A machine-learned model estimated all of the following values to approximate the stated functional; they are not calculations or measurements. Some random noise has been added.

Based on ML-estimated HSE06 hybrid DFT, the interstitial-to-cluster binding energy for the complex formed when the Ta_i defect joins a vacancy whose nearest neighbours include three N in elemental silicon (remark: all defects neutral) is estimated at about 1.4 eV.
ML-estimated r2SCAN meta-GGA dopant segregation energy (positive if the dopant prefers the semiconductor interior to every interface site) for interstitial hydrogen at the interface that Si (001) forms with Li (remark: an idealized interface): -1.7 eV.
The ML-estimated HSE06 hybrid DFT data give the binding energy (positive if they attract) (between neutral defects) for Sb on Ge's site next to interstitial Ru in zinc-blende SiGe (F-43m, an ordered alloy) as 0.2 eV.
Question: For the nearest-neighbour pair of an adsorbed iron atom and one rhenium atom in place of a host W atom in 1L-WSe<sub>2</sub>, what is the neutral complex binding energy in ML-estimated HSE06 hybrid DFT? Answer: about 1.7 eV.
Here the pair binding energy for neutral defects (> 0 is attractive) for the vacancy-Al pair (V<sub>Ge</sub>–Al<sub>i</sub>) in zincblende Si<sub>0.5</sub>Ge<sub>0.5</sub> (atomically ordered alloy) is given by ML-estimated HSE06 hybrid DFT as 4.3 eV.
The value we adopt for the ML-estimated HSE06 hybrid DFT binding energy Eb (neutral pair from neutral constituents, > 0 is attractive) of As on C's site next to Be on Si's site in 3C-SiC (F-43m) is 3.2 eV.
Going by ML-estimated r2SCAN meta-GGA, the work of separation after relaxation for a layer of La (001) on a substrate of Nb<sub>2</sub>C (01-11) (anti-CdI2 type) with an amount of hydrogen equivalent to 1 ML sandwiched between them (remark: not checked against measurements) should be about 1.83 J/m2.
We report the ML-estimated r2SCAN meta-GGA segregation energy (negative when the best interface site is more stable than a site inside the semiconductor) for substitutional beryllium at the interface of Sb on Ge (001) (remark: an idealized interface) as -1.2 eV.
The ML-estimated r2SCAN+rVV10 relaxed separation energy per unit area for an overlayer of Ru (0001) on BiOCl (001) (matlockite type) with carbon at 7.9 atoms per nm² at the buried interface (remark: this method failed a lab check: a work of adhesion's change between two substrates) is about 0.4 J/m2.
Here the incremental interstitial binding energy for a single hafnium interstitial attached to a monovacancy with one Bi substituted in its first shell in germanium (remark: all defects neutral) is given by ML-estimated HSE06 hybrid DFT as about 2.9 eV.
In ML-estimated HSE06 hybrid DFT, the pair binding energy (neutral pair from neutral constituents, positive if bound) associated with the complex formed by a tungsten-for-aluminum substitution and an interstitial zirconium atom in rhombohedral LaAlO3 (R-3c, no. 167) is about 1.5 eV.
As for a substitutional Mo impurity paired with a substitutional La impurity in diamond-cubic Ge, the association energy for neutral defects (> 0 is attractive) with ML-estimated HSE06 hybrid DFT comes out at about 2.0 eV.
For interstitial Ru next to interstitial W in monoclinic ZrO2 (P21/c), the pairing energy (neutral defects, isolated defects minus complex) at the ML-estimated HSE06 hybrid DFT level of theory is 0.6 eV.
